Estimates for ideal, clean interfaces

Compound, Method, Remark, Result
P63/mmc Tc(10-10) on P63/mmc RhTe(10-10), estimated r2SCAN+rVV10, -, work of interfacial separation 2.52 J/m²
CuAlSe2(110) (I-42d)/CdTe(100) (F-43m), estimated r2SCAN+rVV10, -, work of interfacial separation 0.29 J/m²
Ag(111) (Fm-3m)/Ba3SiO5(110) (I4/mcm), estimated r2SCAN+rVV10, this method failed a lab check: work of separation, work of interfacial separation 0.81 J/m²
VB2(10-12) (P6/mmm)/NbN(10-12) (P-6m2), estimated r2SCAN+rVV10, -, work of interfacial separation 6.61 J/m²
I41/amd ScVO4(100) on I41/amd ZrSiO4(100), estimated r2SCAN+rVV10, -, work of interfacial separation 2.02 J/m²
I4/mmm WSi2(001) on Pnma BaSi2O5(100), estimated r2SCAN+rVV10, this method failed a lab check: work of separation, work of interfacial separation 0.29 J/m²
Mo(110) (Im-3m)/Ru(10-10) (P6_3/mmc), estimated r2SCAN+rVV10, -, work of interfacial separation 5.74 J/m²
VH2(111) (Fm-3m)/B6O(10-11) (R-3m), estimated r2SCAN+rVV10, this method failed a lab check: work of separation, work of interfacial separation 2.83 J/m²
Pnma SrCaGe(001) on R-3c TeO3(01-12), estimated r2SCAN+rVV10, -, work of interfacial separation 4.86 J/m²
Cu2O(110) (Pn-3m)/BaZrN2(001) (P4/nmm), estimated r2SCAN+rVV10, -, work of interfacial separation 2.16 J/m²
PbS(100) (Fm-3m)/Na4OI2(001) (I4/mmm), estimated r2SCAN+rVV10, -, work of interfacial separation 0.24 J/m²
Ni(100) (Fm-3m)/Y2C(10-14) (R-3m), estimated r2SCAN+rVV10, -, work of interfacial separation 3.02 J/m²
P-6m2 WC(10-10) on P42/mnm Ti2N(111), estimated r2SCAN+rVV10, -, work of interfacial separation 5.24 J/m²
Ia-3 Dy2O3(110) on R-3c LaAlO3(11-20), estimated r2SCAN+rVV10, -, work of interfacial separation 2.15 J/m²
Cd(0001)/tugarinovite-type WO2(111) stack, estimated r2SCAN+rVV10, "this method has passed no lab check, and failed one on pairs that react", work of separation (WoS) 1.04 J/m²
V3B4(110) (Immm)/PrSF(001) (P4/nmm), estimated r2SCAN+rVV10, this method failed a lab check: work of separation, work of interfacial separation 1.54 J/m²
Cmcm TaB(001) on Pmn21 WTe2(001), estimated r2SCAN+rVV10, -, work of interfacial separation 1.27 J/m²
Pt3Sn(111) on ThO2(110) (fluorite structure), estimated r2SCAN+rVV10, this method failed a lab check: a work of adhesion's change between two substrates, work of separation (WoS) 1.13 J/m²
Pnma Pt3Ge2(001) on Pnma BiCuS2(001), estimated r2SCAN+rVV10, this method failed a lab check: work of separation, work of interfacial separation 0.82 J/m²
Ta2N(0001) (P-31m)/BeO(10-10) (P6_3mc), estimated r2SCAN+rVV10, this method failed a lab check: work of separation, work of interfacial separation 1.86 J/m²
InP(111)A (F-43m)/Ag2BaSnSe4(010) (I222), estimated r2SCAN+rVV10, -, work of interfacial separation 1.02 J/m²
Cu(111) (Fm-3m)/BaAu2O4(112) (I4_1/a), estimated r2SCAN+rVV10, this method failed a lab check: work of separation, work of interfacial separation 2.79 J/m²
P-31c Ti6O(0001) on Im-3m V(110), estimated r2SCAN+rVV10, -, work of interfacial separation 4.98 J/m²
I41/amd YSi2(001) on Cmcm NbB(111), estimated r2SCAN+rVV10, -, work of interfacial separation 3.6 J/m²